Estimated by a model fitted to DFT

With estimated HSE06, we obtain for the first-neighbour pair formed by the Zn_Ge substitutional defect and a single C atom replacing O in alpha-quartz GeO2 (P3121) a binding energy (Fermi level at the conduction band's bottom) of -1.92 eV.

Calculations on C on interstitial sites in charge state 0 in HfO2 (polar orthorhombic) with ML-r2SCAN yield an activation energy for migration of 1.34 eV.

With ML-predicted HSE06, we obtain for Pt in place of one C atom beside B at a C site in 4H-SiC (P63mc) a complex binding energy for total charge +3 of 1.45 eV.

With ML-predicted HSE06, we obtain for Fe on Hf's site next to I on O's site in HfZrO4 (Pc) (an ordered alloy) (remark: shallow levels aren't counted) a E(+3/+2) − E_VBM of 0.93 eV.

Calculations on the +1 state of interstitially diffusing Au in germanium with estimated r2SCAN yield a kinetic barrier to long-range diffusion of 0.2 eV.

Calculations on Ga on the Y sublattice as a nearest neighbour of an interstitial Be atom in bixbyite Y2O3 with estimated HSE06 (remark: shallow levels aren't counted) yield a ε(+2/0) referenced to the valence band edge of 4.12 eV.

Calculations on the 1NN complex of one Li atom in an interstitial position with As occupying one Si site in diamond cubic Si (Fd-3m) with surrogate HSE06 yield a stabilization energy of the pair in As_Si(+1) + Li_i(+1) → As_Si–Li_i(+2) of -0.47 eV.

Calculations on the first-neighbour pair formed by Ta on the Al sublattice and a single Lu atom replacing Al in α-Al2O3 (R-3c) with ML-HSE06 yield a binding energy (Fermi level at the valence band's top) of -0.22 eV.